| crystal | symmetry | theory | remark | result |
|---|---|---|---|---|
| Ca2Al4Ga2BiPt | P-4m2 | ML-r²SCAN | - | elastic tensor component C13 49 GPa |
| Rb₃Na₂PuNiBi₂O₁₂ | R3m, No. 160 | ML-r2SCAN shifted to the HSE06 gap | - | long-wavelength birefringence 0.11 |
| Ag(111) deposited on NbC(001) | - | ML-r2SCAN+rVV10 | this method failed a lab check | interfacial work of adhesion (bounded above by 2γ of the metal) 1.7 J m-2 |
| BaIrRh2 | R-3m | ML-r²SCAN | - | energy of the lowest-lying plasmon 9 eV |